Properties predicted by machine learning (not first-principles results).

ML-HSE06+SOC gives the junction between In0.625Ga0.375As0.9375P0.0625 and GaP, (001) orientation, at the in-plane lattice constant of GaAs (remark: this method failed a lab check) a conduction band offset of GaP with respect to In0.625Ga0.375As0.9375P0.0625 of 0.47 eV.
ML-r2SCAN with HSE06 band edges predicts that a vacant F site in BiCdO2F in Pnma, #62 (in the growth limit that most favours this defect) (remark: further charges may be stable) has an E_form (E_F at midgap) of 0.19 eV.
ML-r2SCAN+rVV10 gives amorphous Sb16Ge10S61Te13 (remark: a learned potential made the glass) a material density of 3.67 g/cc.
ML-r2SCAN gives Ca2SiO4 (100) in I-42m, #121 (from the bulk band edges) an ionization potential (IP) of 6.35 eV.